tetragonal Rb$_2$CaH$_4$ (001)/cubic SrZrO$_3$ (110) heterointerface
functional: ML-r²SCAN+rVV10 with HSE06 band edges
VBM of Rb$_2$CaH$_4$ relative to SrZrO$_3$: 0.99 eV

tetragonal Ba$_2$ZrO$_4$ (001)/cubic SnTe (110) heterointerface
functional: ML-r²SCAN+rVV10 with HSE06 band edges
VBM of Ba$_2$ZrO$_4$ relative to SnTe: -2.45 eV

trigonal MgCl$_2$ (0001)/orthorhombic HfGeTe$_4$ (010) heterointerface
functional: ML-r²SCAN+rVV10 with HSE06 band edges
VBM of MgCl$_2$ relative to HfGeTe$_4$: -4.29 eV

orthorhombic Sr$_2$Ge (001)/tetragonal Si$_3$Ge (112) [diamond structure (110)] heterointerface
functional: ML-r²SCAN+rVV10 with HSE06 band edges
VBM of Sr$_2$Ge relative to Si$_3$Ge: 0.02 eV